Approximate values from a learned model.

## Nb4InC2O (I-4m2)
ML-r²SCAN results
plasma frequency: 4.03 eV

## Sr2CuAg3 (Pmm2)
ML-r²SCAN results
plasma frequency: 5.10 eV

## Ho3RhGa2Mg3 (P-62m)
ML-r²SCAN results
plasma frequency: 3.38 eV

## hexagonal TbMgPd (P-62m)
ML-r²SCAN results
plasma frequency: 3.41 eV

## hexagonal Ba2Pd3Zn2 (P63/m)
ML-r²SCAN results
plasma frequency: 3.26 eV

## F3BaNi (Pm-3m)
ML-r²SCAN results
plasma frequency: 2.36 eV

## rhombohedral La4Pd3 (R-3m)
ML-r²SCAN results
plasma frequency: 3.17 eV

## rhombohedral TbTeIr6 (R3m)
ML-r²SCAN results
r2SCAN plasma frequency: 3.22 eV

## CoTl3 (P63/mmc)
ML-r²SCAN, from the Fermi surface results
directionally averaged Drude plasma energy: 3.31 eV

## InGa2Sn3 (Pn-3m)
ML-r²SCAN results
plasma frequency: 7.68 eV

## orthorhombic Ti2Co2GeTe (Pmc21)
ML-r²SCAN results
plasma frequency: 1.32 eV

## Y14ZnGe3As6Se4 (P1)
ML-r²SCAN results
plasma frequency: 2.54 eV

## tetragonal Y3C (P42/mnm)
ML-r²SCAN results
plasma frequency: 1.45 eV

## orthorhombic MoRh6Mg5 (Cmmm)
ML-r²SCAN results
plasma frequency: 3.53 eV

## orthorhombic In3Pt2Bi3 (Cmcm)
ML-r²SCAN+rVV10 results
plasma frequency: 4.03 eV

## monoclinic Cr2RuPt (C2/m)
ML-r²SCAN results
plasma frequency: 3.34 eV

## VCoH3 (P63/m)
ML-r²SCAN, from the Fermi surface results
directionally averaged Drude plasma energy: 2.28 eV

## tetragonal ScCrIn2 (P4/mmm)
ML-r²SCAN results
plasma frequency: 3.70 eV

## tetragonal Ni15PdAl4 (P4/mmm)
ML-r²SCAN results
plasma frequency: 3.62 eV

## monoclinic Ba3SrSc6Ge8 (P21/c)
ML-r²SCAN results
plasma frequency: 1.19 eV

## orthorhombic LaNi3CuZn (Amm2)
ML-r²SCAN results
plasma frequency: 3.36 eV

## orthorhombic PaAlGe (Cmcm)
ML-r²SCAN results
plasma frequency: 3.06 eV

## monoclinic Y5Mg6Zn4N4 (P21/c)
ML-r²SCAN results
plasma frequency: 2.76 eV

## orthorhombic La4Au3Ti (Pmm2)
ML-r²SCAN results
plasma frequency: 2.50 eV

## orthorhombic YRuIr2 (Amm2)
ML-r²SCAN results
plasma frequency: 3.86 eV

## orthorhombic TiIrCu (Cmcm)
ML-r²SCAN results
plasma frequency: 3.85 eV

## orthorhombic Mg4Al3Zn2PdW4 (Immm)
ML-r²SCAN results
plasma frequency: 3.64 eV

## monoclinic La5Al2Ge5 (C2/m)
ML-r²SCAN results
plasma frequency: 2.17 eV

## tetragonal MgNi2Zn9 (I41/amd)
ML-r²SCAN results
plasma frequency: 4.28 eV

## tetragonal Si2PdAgIn4 (P-4m2)
ML-r²SCAN+rVV10 results
plasma frequency: 5.36 eV

## tetragonal La2AlGe2 (P4/mbm)
ML-r²SCAN results
plasma frequency: 2.95 eV

## orthorhombic Ti3PtN (Imma)
ML-r²SCAN results
plasma frequency: 2.84 eV